Formula; Space group; Case; Functional; Remark; Result
hexagonal Ba3O2(O2); P63/mmc; -; ML-HSE06; -; optical dielectric constant 3.61
Sb(0001)/zabuyelite-type Li2CO3(001); -; -; ML-r2SCAN+rVV10; this method failed a lab check; ideal work of separation (W_sep) 0.21 J m-2
monoclinic SrH2P2O7; C2/c; T/K = 300; ML-r²SCAN; -; kL (no isotope scattering) 2.36 W/mK
amorphous SiO2/HfO2 stack with an oxide layer whose cations are 50% silver and 50% tantalum; -; -; ML-r²SCAN; "a learned potential made the glass; this method failed a lab check; the HfO2 is largely crystalline"; Vth change -0.670 V
orthorhombic Fr2P2S6; Immm; -; ML-r²SCAN; -; ion-clamped dielectric constant (r²SCAN) 3.66
PoV(SrO3)2; P21/c; -; ML-r2SCAN+U; without LO-TO splitting; highest Γ-point phonon frequency 694 cm-1
La0.5Bi0.5Al0.75Sc0.25O3/Ba0.5Ca0.5Sn0.75Ge0.25O3 on NaTa0.75Nb0.25O3(001); -; -; an ML model of a dielectric-dependent hybrid + SOC; this method failed a lab check; conduction band offset Ec(Ba0.5Ca0.5Sn0.75Ge0.25O3) − Ec(La0.5Bi0.5Al0.75Sc0.25O3) -1.22 eV
CaZn2As2; P-3m1; (0001) surface, from the bulk band edges; ML-HSE06; -; valence band maximum below the vacuum level 4.66 eV